Surrogate-model predictions

1. Fm-3m Cu(110) on P42/mnm Ti2N(110): ML-estimated r2SCAN+rVV10 work of separation 4 J/m²
2. zirconium(0001) coating on barium tungstate (101): ML-estimated r2SCAN+rVV10 (remark: this method failed a lab check: a work of adhesion's change between two substrates) work of separation 1.01 J/m²
3. I4/mmm VNi3(112) on Pm-3m NiAl(110): ML-estimated r2SCAN+rVV10 work of separation 4.17 J/m²
4. orthorhombic InGaN<sub>2</sub>(010) [wurtzite (10-10)]/trigonal Rb<sub>2</sub>PtC<sub>2</sub>(10-10) junction: ML-estimated r2SCAN+rVV10 work of separation 0.87 J/m²
5. rhombohedral BiAlO<sub>3</sub>(11-20)/cubic magnesium silicide (110) junction: ML-estimated r2SCAN+rVV10 work of separation 2.07 J/m²
6. Fm-3m Fe3Al(110) on P63/mmc Co(0001): ML-estimated r2SCAN+rVV10 work of separation 5.07 J/m²
7. Cmcm CaSO4(010) on P4/nmm NaMgAs(001): ML-estimated r2SCAN+rVV10 work of separation 0.32 J/m²
8. hexagonal Ru<sub>2</sub>B<sub>3</sub>(10-10)/tetragonal zirconium dihydride (101) junction: ML-estimated r2SCAN+rVV10 work of separation 3.65 J/m²
9. CsCl-type TiTc(111)/orthorhombic germanium monosulfide (100) junction: ML-estimated r2SCAN+rVV10 (remark: this method failed a lab check: work of separation) work of separation 3.56 J/m²
10. hexagonal zirconium(0001)/MgCu2-type NdPt<sub>2</sub>(100) junction: ML-estimated r2SCAN+rVV10 work of separation 3.9 J/m²
11. face-centered cubic aluminum(111)/tetragonal thallium indium ditelluride (110) junction: ML-estimated r2SCAN+rVV10 (remark: this method failed a lab check: work of separation) work of separation 0.8 J/m²
12. titanium(0001) coating on V-terminated trivanadium silicide (111): ML-estimated r2SCAN+rVV10 (remark: this method has passed no lab check, and failed one on pairs that react) work of separation 4.44 J/m²
13. tetragonal manganese dioxide (100)/cubic lead sulfide (100) junction: ML-estimated r2SCAN+rVV10 work of separation 0.84 J/m²
14. NaCl-type mercury polonide (100)/tetragonal nickel fluoride (100) junction: ML-estimated r2SCAN+rVV10 (remark: this method failed a lab check: work of separation) work of separation 0.5 J/m²
15. cubic iron(100)/CsCl-type TiRe(100) junction: ML-estimated r2SCAN+rVV10 work of separation 4.46 J/m²
16. cubic AuZn(110)/rhombohedral bismuth(01-12) junction: ML-estimated r2SCAN+rVV10 work of separation 1.21 J/m²
17. Fm-3m Tl2PtCl6(110) on F-43m CdTe(110): ML-estimated r2SCAN+rVV10 work of separation 0.28 J/m²
18. tetragonal pentamolybdenum trisilicide (110)/body-centered cubic molybdenum(100) junction: ML-estimated r2SCAN+rVV10 work of separation 4.88 J/m²
19. hexagonal tungsten mononitride (10-10)/α-Ti<sub>3</sub>AlC<sub>2</sub>(0001) junction: ML-estimated r2SCAN+rVV10 work of separation 4.6 J/m²
20. hafnium(0001) coating on β-gallia-type alumina(100): ML-estimated r2SCAN+rVV10 (remark: this method failed a lab check: a work of adhesion's change between two substrates) work of separation 1.31 J/m²
21. tetragonal zirconium silicon selenide (001)/monoclinic zinc diarsenide (100) junction: ML-estimated r2SCAN+rVV10 (remark: this method failed a lab check: work of separation) work of separation 0.3 J/m²
22. tetragonal SmSF(001)/cubic gallium antimonide (100) junction: ML-estimated r2SCAN+rVV10 work of separation 0.36 J/m²
23. hexagonal nickel antimonide (0001)/tetragonal krypton difluoride (112) junction: ML-estimated r2SCAN+rVV10 (remark: this method failed a lab check: work of separation) work of separation 3.38 J/m²
24. Pm-3m HoTl(111) on Fm-3m KBr(110): ML-estimated r2SCAN+rVV10 (remark: this method failed a lab check: work of separation) work of separation 0.53 J/m²